Estimated by a model fitted to DFT

ML-predicted r²SCAN+rVV10 run on film of Pd₇Se₄(010) [P2₁2₁2] on RhF₃(011̄2) [R3̄c] (remark: this method failed a lab check: work of separation) finished: work of separation = 1.4 J m-2
ML-predicted r²SCAN+rVV10 run on film of SmRh(110) [Pm3̄m] on PdGe(101) [Pnma] finished: work of separation = 2.6 J m-2
ML-predicted r²SCAN+rVV10 run on Al(001) on Ni2Si(210) (Co2Si structure) (remark: this method has passed no lab check, and failed one on pairs that react) finished: work of separation = 3.2 J m-2
ML-predicted r²SCAN+rVV10 run on film of InI(111) [Cmcm] on La₂O₂S(011̄1) [P3̄m1] finished: work of separation = 0.4 J m-2
ML-predicted r²SCAN+rVV10 run on P-3m1 HfTe2(0001) on I4/mcm TiSb2(101) finished: work of separation = 0.5 J m-2
ML-predicted r²SCAN+rVV10 run on I41/amd Mo2N(101) on Pnma TiB(001) finished: work of separation = 5.2 J m-2
ML-predicted r²SCAN+rVV10 run on film of Al(110) [Fm3̄m] on TiSi₂(001) [Fddd] finished: work of separation = 2.3 J m-2
ML-predicted r²SCAN+rVV10 run on film of CrB(010) [Cmcm] on Nb(100) [Im3̄m] finished: work of separation = 5.1 J m-2
ML-predicted r²SCAN+rVV10 run on Fm-3m Ir2P(111) on I-42d CuGaSe2(110) (remark: this method failed a lab check: work of separation) finished: work of separation = 1.6 J m-2
ML-predicted r²SCAN+rVV10 run on film of NiGe(001) [Pnma] on TaS₂(0001) [P6₃/mmc] finished: work of separation = 1.1 J m-2
ML-predicted r²SCAN+rVV10 run on film of Ir(111) [Fm3̄m] on ScGe₂(010) [Cmcm] finished: work of separation = 4 J m-2
ML-predicted r²SCAN+rVV10 run on film of Pt(100) [Fm3̄m] on Ge(111) [Fd3̄m] (remark: this method failed a lab check: work of separation) finished: work of separation = 3.4 J m-2